Surrogate-model predictions

Compound & Symmetry & System & Method & Result \\
\hline
θ-Al2O3 & - & N interstitial beside a Si atom occupying an Al site & ML-predicted HSE06 & pair binding energy (Si_Al(+1) + N_i(0) → Si_Al–N_i(+1)) 0.15 eV \\
hafnon, HfSiO4 & - & single Zn atom replacing Si immediately neighbouring Br at a site normally held by O & estimated HSE06 & energy released by the reaction Br_O(+1) + Zn_Si(-1) → Br_O–Zn_Si(0) 1.82 eV \\
bixbyite In2O3 & - & P_In-Sc_In complex & ML-predicted HSE06 & binding energy (positive if they attract) (Fermi level at the conduction band's bottom) 0.25 eV \\
BN & F-43m & nearest-neighbor pair of P substituting for B and Mg on the B site & surrogate HSE06 & complex binding energy with E_F at mid-gap 1.62 eV \\
polar orthorhombic HfO2 & - & O vacancy and an interstitial Hf atom on neighbouring sites & ML-HSE06 & fixed-charge binding energy for v_O(0) + Hf_i(-2) → v_O–Hf_i(-2) 1.98 eV \\
monoclinic ZrO2 & P21/c & first-neighbour pair formed by a single Ta atom replacing Zr and Ti on the Zr sublattice & ML-predicted HSE06 & energy lowering upon pairing, Ta_Zr(+1) + Ti_Zr(0) → Ta_Zr–Ti_Zr(+1) 0.08 eV \\
fluorite CaF2 & - & complex of Nb replacing a Ca atom and a Si atom occupying a F site & surrogate HSE06 & complex binding energy, Nb_Ca(+2) + Si_F(+5) → Nb_Ca–Si_F(+7) -1.44 eV \\
rutile TiO2 & P42/mnm & Te_O substitutional defect and one Y atom in place of a host Ti atom side by side & ML-predicted HSE06 & equilibrium binding energy at the host's own trapped hole's level 0.39 eV \\
2H-MoS2 & P63/mmc & nearest-neighbour pair of Lu at a site normally held by Mo and Hf at a site normally held by Mo & ML-predicted HSE06 & binding energy of the -3 complex -0.82 eV \\
diamond cubic Si & Fd-3m & single Pd atom replacing Si immediately neighbouring interstitial F & ML-estimated HSE06 & equilibrium binding energy at the valence band's top 0.4 eV \\
zinc-blende GaSb & F-43m & cadmium atom occupying a gallium site next to cadmium substituting for gallium & surrogate HSE06 & pair binding energy for a Fermi level at the valence band's top -0.07 eV \\
diamond (carbon) & - & vacancy paired with interstitial vanadium & ML-HSE06 & association energy (neutral pair from neutral constituents, energy cost of separating the pair) 9.03 eV \\